# Values estimated by a neural network for known or invented materials

At the ML-HSE06 level, a (10-11)-oriented CuFeO3 surface (space group R-3) (from the bulk band edges) shows an ionization energy of 7.33 eV.
According to ML-r²SCAN+U, a (10-10)-oriented Na6ZnO4 surface (space group P63mc) (from the bulk band edges) has an ionization energy of 2.88 eV.
At the ML-HSE06 level, the (10-14) surface of ErCu3S3 (space group R-3) (from the bulk band edges) (remark: 4f levels left out) shows an ionization energy of 5.17 eV.
At the ML-r2SCAN level, a (110)-oriented titanium orthosilicate surface (space group Cmc21) (from the bulk band edges) shows an ionization energy of 7.60 eV.
At the ML-HSE06 level, a (110)-oriented LiLuTi2O6 surface (space group Pnma) (from the bulk band edges) shows an ionization energy of 7.80 eV.
At the ML-r2SCAN level, the (100) surface of Mg2Ge7O16 (space group P-4b2) (from the bulk band edges) shows an ionization energy of 8.49 eV.
At the ML-HSE06 level, the (110) surface of Lu2OCl4 (space group P42/n) (from the bulk band edges) shows an ionization energy of 8.75 eV.
According to ML-HSE06, the (10-12) surface of TlRuO3 (space group P-31c) (from the bulk band edges) has an ionization energy of 5.73 eV.
At the ML-r2SCAN level, a (112)-oriented Tb4N2Se2S surface (space group P-4m2) (from the bulk band edges) (remark: 4f levels left out) shows an ionization energy of 4.26 eV.
At the ML-r²SCAN+U level, a (100)-oriented Rb2Mg(H2P2O7)2·2H2O surface (space group P-1) (from the bulk band edges) shows an ionization energy of 7.51 eV.
At the ML-HSE06 level, the (101) surface of K2SiN2 (space group Ibam) (from the bulk band edges) shows an ionization energy of 2.55 eV.
At the ML-HSE06 level, a (0001)-oriented YAgP2Se6 surface (space group P-31c) (from the bulk band edges) shows an ionization energy of 6.30 eV.
At the ML-HSE06 level, a (001)-oriented AgZnGaSe3 surface (space group Cm) (from the bulk band edges) shows an ionization energy of 5.45 eV.
At the ML-r2SCAN level, a (101)-oriented Li2ZnO2 surface (space group Immm) (from the bulk band edges) shows an ionization energy of 4.60 eV.
According to ML-HSE06, the (332) surface of CaCuH4 (space group I4/mcm) (from the bulk band edges) has an ionization energy of 5.51 eV.
According to ML-r2SCAN, a (011)-oriented barium selenite surface (space group Pnma) (from the bulk band edges) has an ionization energy of 5.63 eV.